{"formula": "bilayer CoCl2", "xc": "ML-r²SCAN+rVV10", "remark": "this method failed a lab check", "reversible work of separation per unit interface area [J/m²]": 0.21}
{"formula": "Pnnm NiSb2(010) on I4/mmm Ba2ZrS4(001)", "xc": "ML-r²SCAN+rVV10 with HSE06 band edges", "remark": "this method failed a lab check", "electron injection barrier [eV]": -0.2}
{"formula": "AlThY₆Ge₃", "sg": "No. 63", "xc": "ML-r2SCAN", "remark": "without LO-TO splitting", "highest optical phonon frequency at Γ [cm⁻¹]": 236}
{"formula": "Zn0.4375Cd0.5625Se/In0.75Al0.25As on InP(001)", "xc": "ML-HSE06+SOC", "remark": "this method failed a lab check", "Ec(In₀.₇₅Al₀.₂₅As) - Ec(Zn₀.₄₃₇₅Cd₀.₅₆₂₅Se) [eV]": 0.0}
{"formula": "rhombohedral MoS₂(0001) with an α-CaF₂(111) overlayer, lattice match 2", "xc": "ML-r²SCAN+rVV10 with HSE06 band edges", "Ev(CaF₂) - Ev(MoS₂) [eV]": -4.0}
{"formula": "monolayer PdSe2 on MoSi2(110)", "xc": "ML-r²SCAN+rVV10 with HSE06 band edges", "remark": "this method failed a lab check", "electron injection barrier [eV]": 0.8}
{"formula": "a-Si₈₁N₁₂O₇ (mass density 2.342 g cm⁻³)", "xc": "ML-r²SCAN+rVV10", "remark": "a learned potential made the glass", "formation energy [eV/atom]": -0.3}
{"formula": "crystalline VWC2 on amorphous ZrO2", "xc": "ML-r2SCAN", "remark": "a learned potential made the glass", "work of separation with slabs frozen at the interface geometry [J/m²]": 1.4}
{"formula": "Sb₂OSeS", "sg": "No. 12", "xc": "ML-r²SCAN+rVV10", "compression modulus [GPa]": 31}
{"formula": "(211) In₂TaZr surface", "sg": "No. 225", "xc": "ML-r²SCAN+rVV10", "electron work function [eV]": 4.1}
{"formula": "monolayer Bi2Se3 on As(0001)", "xc": "ML-r²SCAN+rVV10 with HSE06 band edges", "remark": "this method failed a lab check", "electron injection barrier [eV]": -0.7}
{"formula": "Pd(111) on BeAl2O4(100) (olivine structure)", "xc": "ML-r²SCAN+rVV10 with HSE06 band edges", "electron injection barrier [eV]": 5.8}
{"formula": "B1 LaBi(100) deposited on cubic RbMnF₃(110)", "xc": "ML-r²SCAN+rVV10 with HSE06 band edges", "remark": "this method failed a lab check", "electron injection barrier [eV]": 1.8}
{"formula": "AlGaN₂(101̄0)/HfGe₂ interface", "xc": "ML-r²SCAN with HSE06 band edges", "remark": "this method failed a lab check", "electron injection barrier [eV]": 1.4}
{"formula": "(100) Ru₂Sc surface", "sg": "No. 194", "xc": "ML-r2SCAN", "electron work function [eV]": 3.8}
{"formula": "Ba₆Mg₃Ge₂W₃O₂₀", "sg": "No. 87", "xc": "ML-G0W0 with spin-orbit coupling", "estimated energy gap [eV]": 2.7}
{"formula": "NbO₅As", "sg": "No. 14", "case": "neutral O-site vacancy (V_O), O-rich growth conditions", "xc": "ML-r2SCAN", "defect formation energy [eV]": 2.3}
{"formula": "Ta₂Zr₂LiC₃O₂", "sg": "No. 156", "xc": "ML-HSE06", "estimated energy gap [eV]": 0.0}
{"formula": "Zn₀.₈₁₂₅Mg₀.₁₈₇₅Se/In₀.₅₆₂₅Al₀.₄₃₇₅P₀.₆₂₅Sb₀.₃₇₅ heterojunction, (001) orientation, at the in-plane lattice constant of GaSb", "xc": "ML-HSE06+SOC", "remark": "this method failed a lab check", "Ec(In₀.₅₆₂₅Al₀.₄₃₇₅P₀.₆₂₅Sb₀.₃₇₅) - Ec(Zn₀.₈₁₂₅Mg₀.₁₈₇₅Se) [eV]": 0.2}
{"formula": "LaPd2Cu3", "sg": "Cmmm", "case": "(150) surface", "xc": "ML-r2SCAN", "surface energy γ [J/m²]": 1.4}
{"formula": "amorphous As17Sb24Si9Te14Se36", "xc": "an ML model of a learned potential", "ρ_mass [g/cm^3]": 4.8}
{"formula": "Ca3Zn3Te2O12", "sg": "Ia-3d", "case": "Li on Ca's site, in the growth that favours it most", "xc": "ML-r²SCAN with HSE06 band edges", "remark": "further charges may be stable", "formation energy for EF in the middle of the band gap [eV]": 1.2}
{"formula": "Mo₉V₇AsO₄₇", "sg": "No. 5", "xc": "ML-HSE06", "estimated energy gap [eV]": 3.1}
{"formula": "ZnSrOS", "sg": "No. 29", "xc": "ML-HSE06", "estimated energy gap [eV]": 3.6}
{"formula": "NaTi3Ru2IrAlBi", "sg": "I-4m2", "xc": "ML-r2SCAN", "shear modulus of elasticity [GPa]": 48}
{"formula": "monolayer WS2 on Ag(100)", "xc": "ML-r²SCAN+rVV10 with HSE06 band edges", "remark": "this method failed a lab check", "electron injection barrier [eV]": 0.5}
{"formula": "ZnNi2(PO4)2", "sg": "C2/c", "xc": "ML-HSE06", "estimated energy gap [eV]": 5.0}
{"formula": "Ti5In2Au2N3F13", "sg": "Fmmm", "xc": "ML-r2SCAN", "E_form [eV/atom]": -2.7}
{"formula": "amorphous Si63Al25La12 oxide", "xc": "an ML model of a learned potential", "ρ_mass [g/cm^3]": 2.8}
{"formula": "Zn", "sg": "No. 194", "case": "dilute Hf impurity", "xc": "ML-r2SCAN", "solution enthalpy referenced to the pure solute element [eV]": -0.1}
{"formula": "fcc Cu(100) deposited on orthorhombic Sb₂S₃(100)", "xc": "ML-r²SCAN+rVV10 with HSE06 band edges", "remark": "this method failed a lab check", "electron injection barrier [eV]": 0.6}
{"formula": "Al₄Pt₃Ca₂Si", "sg": "No. 115", "xc": "ML-r2SCAN", "E_form [eV/atom]": -0.9}